Rough figures, taken from calculations and perturbed at random

With approximate HSE06, we obtain for P substituting for N next to the Ga vacancy in hexagonal GaN (remark: P_N–v_Ga(0) can rearrange into a lower defect; P_N–v_Ga can rearrange into a lower defect) a binding energy (positive if they attract) (P_N(0) + v_Ga(0) → P_N–v_Ga(0)) of 2.56 eV. With approximate HSE06, we obtain for B on Ga's site next to Si on As's site in zinc-blende GaAs (remark: B_Ga–Si_As(-1) can rearrange into a lower defect) an energy gain upon B_Ga(0) + Si_As(-1) → B_Ga–Si_As(-1) of 0.15 eV. With approximate HSE, we obtain for Si-site vanadium neighboring a Si-site vacancy in 4H-silicon carbide (P63mc) (remark: vanadium_Si–v_Si can rearrange into a lower defect) a transition level below conduction band (-2/-3) of 0.41 eV. With approximate HSE06, we obtain for B substituting for Si next to an O atom occupying a N site in sinoite (Si2N2O) a transition level above valence band (+1/0) of 0.48 eV. With approximate HSE06, we obtain for the Ge_Ga-H_i complex in β-Ga2O3 a pair binding energy at total charge +2 of -0.15 eV. With approximate r2SCAN, we obtain for Pt in interstitial configuration with charge +2 in SrTiO3 (tetragonal) a migration barrier (in all three dimensions) of 3.94 eV. With approximate HSE06, we obtain for a complex of one P atom in place of a host In atom and substitutional Cd on the In site at nearest-neighbour separation in zinc-blende InP a pair binding energy for a Fermi level at the conduction band's bottom of -0.02 eV. Calculations on a complex of N in place of one S atom and a S vacancy in 2H-WS2 with approximate HSE06 (remark: N_S–v_S(-2) has its parts in two layers) yield a -1/-2 level relative to the VBM of 1.28 eV.